Estimates, from a fitted model

Columns: ML-estimated bulk modulus [GPa]; ML-estimated enthalpy of formation [eV per atom]; ML-estimated thermal conductivity [W/(m K)]
Fe<sub>2</sub>NbDy<sub>2</sub>PO<sub>11</sub> = 135, -2.85, 2.16
cubic barium yttrium vanadium oxide Ba<sub>2</sub>YVO<sub>6</sub> (Fm-3m) = 122, -3.29, 3.23
Gd9Ti5O5 = 83, -1.64, 4.44
Ca<sub>3.95</sub>Mg<sub>0.987</sub>Fe<sub>0.01</sub>Mn<sub>0.002</sub>C<sub>2</sub>O<sub>3.051</sub> = 85, -1.96, 3.22
barium rhenium fluoride BaReF<sub>9</sub> = 24.7, -2.72, 0.97
Sm<sub>1.9</sub>Ge<sub>2</sub>Mg<sub>1.1</sub> = 73, -0.82, 9.2
AlPdP = 128, -0.71, 4.85
K4GaSb2F13 = 26.3, -2.79, 0.89